# Learned estimates of DFT results for known or invented materials (not first-principles results)

With ML-r2SCAN+rVV10, we obtain for amorphous Ge23As37Sb4Te36 (remark: a learned potential made the glass) a density of 5.25 g/cm³.
With ML-HSE06 + spin-orbit coupling, we obtain for the interface of In0.125Al0.0625Ga0.8125Sb with InP on a (001) GaSb substrate (remark: this method failed a lab check) an electron barrier from the first layer into the second of -0.42 eV.
Calculations on interstitial O (O_{i}) in Zn10InGa3O16 (P2/m, monoclinic) with ML-r2SCAN with HSE06 band edges (remark: further charges may be stable) yield a transition level above valence band (+1/0) of 0.79 eV.
Calculations on Ac4Al6O15 (C2/c, monoclinic) with ML-r²SCAN yield a bulk modulus of 110 GPa.
With ML-r²SCAN, we obtain for amorphous SiO2/HfO2 with an oxide layer of Ta (remark: a learned potential made the glass; this method failed a lab check; the HfO2 is largely crystalline) a threshold shift of -0.220 V.
Calculations on Be8SiC5 (P-4m2, tetragonal) with ML-r²SCAN yield an electron effective mass of 0.37 electron masses.
With ML-HSE06, we obtain for Cs11BaYZr5As12 (P1, triclinic) an estimated band gap of 1.46 eV.
Calculations on amorphous Si75Ti14Fe11 oxide with ML-r²SCAN (remark: a learned potential made the glass) yield a static dielectric constant of 5.18.